Neural-network predictions for materials that may not exist:

With ML-r2SCAN with HSE06 band edges, we obtain for Al_Pb in sodium orthoplumbate (No. 2) (in the growth regime where the defect forms most readily) (remark: further charges may be stable) a ΔH_f (E_F = E_VBM + E_g/2) of 0.70 eV.
Calculations on FeCoRu2As8 (P2/m) with ML-DFT (r2SCAN) yield a plasma frequency of 1.75 eV.